# A fitted model's guesses

Compound	Theory	Remark	Energy of formation from the elements [eV/atom]
GeTeSe glass (atomic ratio Ge:Te:Se = 53:23:24)	ML-r2SCAN+rVV10	a learned potential made the glass	0.00
Zn–La–O glass (22.7 at.% Zn, 21.8 at.% La and 55.5 at.% O)	ML-r2SCAN+rVV10	a learned potential made the glass	-2.70
AlAu glass (atomic ratio Al:Au = 77:23, ρ = 2.364 g/cm³)	ML-r2SCAN+rVV10	a learned potential made the glass	-0.15
Zr–Lu–Hf–O glass (17.5 at.% Zr, 10.2 at.% Lu, 7.4 at.% Hf and 65 at.% O)	ML-r2SCAN+rVV10	a learned potential made the glass	-3.73
amorphous Al72Si12Hf9La7 oxide	ML-r2SCAN+rVV10	a learned potential made the glass	-3.29
InAsSbSe glass (atomic ratio In:As:Sb:Se = 7:38:11:44)	ML-r2SCAN+rVV10	a learned potential made the glass	-0.11
ZrGeTe glass (atomic ratio Zr:Ge:Te = 18:51:31)	ML-r2SCAN+rVV10	a learned potential made the glass	-0.17
amorphous Co62Si23B10Mo5	ML-r²SCAN	a learned potential made the glass	-0.11
Si–Ba–O–N glass (35 at.% Si, 3.5 at.% Ba, 37.5 at.% O and 24 at.% N)	ML-r2SCAN+rVV10	a learned potential made the glass	-2.18
CoCH glass (atomic ratio Co:C:H = 33:57:10, ρ = 2.616 g/cm³)	ML-r2SCAN+rVV10	a learned potential made the glass	0.43
amorphous Hf68W32 oxide	ML-r2SCAN+rVV10	a learned potential made the glass	-3.13
Ge–Hf–O glass (23.3 at.% Ge, 10 at.% Hf and 66.7 at.% O)	ML-r2SCAN+rVV10	a learned potential made the glass	-2.29